Estimates, from a fitted model

# ML-estimated fundamental band gap [eV]; ML-estimated maximum zone-centre phonon frequency [cm⁻¹]; ML-estimated formation enthalpy [eV/at.]
OsIn2 0.13, 218, 0.01
bismuth iron nickel oxide BiFe₀.₉₉Ni₀.₀₁O₃ 2.26, 640, -1.5
Mn₀.₂Ge₀.₈O₂ 3.06, 880, -1.9
FeCl₀.₅Br₁.₅ 3.71, 296, -0.9
NiH₄Br₂O₂ 3.56, 2874, -0.9
zinc zirconium nitride ZnZr₄N₆ 2.16, 733, -1.6
potassium neodymium hafnium oxide K₂Nd₂Hf₃O₁₀ 5.18, 752, -3.5
Sr4As2Se 1.44, 218, -1.5
TbKSeS₃ 2.18, 402, -1.5
Sb₀.₃₄Ga₁.₆₆Se₀.₁₅ 0.73, 222, -0.14
RuS₁.₈₂₄Se₀.₀₉₆ 1.35, 450, -0.69
Cs7Ge3BiSe8 1.76, 281, -1.0
AlCsP₂O₇ 7.54, 1256, -2.8
ZnK₂GeS₄ 3.44, 423, -1.1
cesium tin mercury sulfide Cs₂Sn₂Hg₃S₈ 2.60, 391, -0.67
MgSnAs2 1.11, 300, -0.37